| compound | symmetry | case | method | remark | result |
|---|---|---|---|---|---|
| Pbcn W2C(010) on Fm-3m HfO2(111) | - | - | ML-r2SCAN+rVV10 with HSE06 band edges | this method failed a lab check | Φ_Bn 1.72 eV |
| rhombohedral NiSn(BO3)2 | R-3 | B vacancy, under the most favorable growth conditions for the defect | ML-r2SCAN with HSE06 band edges | further charges may be stable | formation energy for E_F in the middle of the band gap 4.94 eV |
| film of orthorhombic Au2O3(100) on orthorhombic CaZrO3(010) | - | - | ML-r2SCAN+rVV10 with HSE06 band edges | - | E_v(Au2O3) - E_v(CaZrO3) 0.32 eV |
| tetragonal Sc2TiAl (211) surface | P4/mmm | - | ML-DFT (r2SCAN) | - | surface energy γ 1.55 J/m² |
| non-crystalline Sn21.8Ge7.5In4.8O65.9 | - | - | ML-r2SCAN+rVV10 | a learned potential made the glass | Young's modulus 112 GPa |
| Sb3W/amorphous HfO2 interface | - | - | ML-DFT (r2SCAN) | a learned potential made the glass | unrelaxed work of adhesion 0.27 J/m² |
| cubic Ra4Mo6O19 | I23 | - | ML-r2SCAN, quasi-harmonic to first order | - | r²SCAN orientation-averaged coefficient of linear thermal expansion at 300 K 5.6 ×10⁻⁶ K⁻¹ |
| monoclinic Ag8In3 | C2/m | - | ML-DFT (r2SCAN) | - | K_0 91 GPa |
| W(110) in contact with YAlO3(100) | - | - | ML-r2SCAN+rVV10 | this method failed a lab check | W_sep 1.83 J/m² |
| Cr2AlC/Ge(110) Schottky junction | - | - | ML-DFT (r2SCAN) | - | interfacial energy per unit area (γ_int) 1.14 J/m² |
| triclinic MgGe2O5 (110) surface | P-1 | from the bulk band edges | ML-hybrid DFT (HSE06) | - | ionisation energy 8.52 eV |
| Cu2AlO2N | Cmc21 | carriers: holes | ML-HSE06 with spin-orbit coupling where it matters, averaged at 300 K, over all directions | - | ⟨m_h*⟩ (HSE06) 2.45 m0 |
| Ru3Mg on amorphous Al2O3 | - | - | ML-DFT (r2SCAN) | a learned potential made the glass | unrelaxed work of adhesion 2.00 J/m² |
| orthorhombic ZrRhPd | Cmmm | - | ML-DFT (r2SCAN) | - | ΔE_f -0.83 eV/atom |
| hexagonal silicon carbide | P6_3mc | substitutional Sb on the Si site, under the most favorable growth conditions for the defect | ML-r2SCAN with HSE06 band edges | further charges may be stable | formation energy for E_F in the middle of the band gap 2.82 eV |
| cubic MgTiCo2 | Fm-3m | - | ML-DFT (r2SCAN) | - | K_0 114 GPa |
| monoclinic Rb2CeAg2Te4 | Pm | - | ML-r2SCAN+rVV10 | - | CBM effective mass 24.8 m0 |
| CoGa3/H-terminated diamond(100) Schottky junction | - | - | ML-DFT (r2SCAN) | - | interfacial energy per unit area (γ_int) 1.18 J/m² |
| crystalline NbRe/amorphous ZrO2 interface, with 2 O/nm² at the interface | - | - | ML-DFT (r2SCAN) | a learned potential made the glass | unrelaxed work of adhesion 3.47 J/m² |
| BaZrS3 | Pnma | F on S's site, in the growth that favours it most | ML-r2SCAN+rVV10 with HSE06 band edges | further charges may be stable | formation energy for E_F in the middle of the band gap -0.38 eV |
| Al0.5In0.5As/In0.5625Al0.3125Ga0.125As heterostructure, pseudomorphic on AlAs0.45P0.55(110) | - | - | ML-HSE06 + spin-orbit coupling | this method failed a lab check | E_c(In0.5625Al0.3125Ga0.125As) - E_c(In0.5Al0.5As) -0.11 eV |
| Si0.3125Ge0.6875/MgS on Zn0.875Cd0.125Se(001) | - | - | ML-HSE06 + spin-orbit coupling | this method failed a lab check | E_c(MgS) - E_c(Si0.3125Ge0.6875) 0.56 eV |
| triclinic MgZn3AlS5 | P1 | - | ML-DFT (r2SCAN) | - | static dielectric constant κ 8.1 |
| In0.1875Ga0.8125As0.3125Sb0.6875/Al0.3125Ga0.6875Sb on InAs(001) | - | - | ML-HSE06 + spin-orbit coupling | this method failed a lab check | E_v(In0.1875Ga0.8125As0.3125Sb0.6875) - E_v(Al0.3125Ga0.6875Sb) 0.02 eV |